Estimates, from a fitted model

Columns: ML-estimated Poisson's ratio; ML-estimated Debye temperature [K]
La0.5Ho2.5NbS7 | 0.27 300
Cd3MnSb4 | 0.34 180
minrecordite CaZnC2O6 | 0.32 520
Ti4NbZr4N | 0.29 310
InScTaC | 0.23 380
V3AlZr2Rb3 | 0.28 170
Nb2Sr4O9 | 0.28 410
AlKAs2Se7 | 0.26 170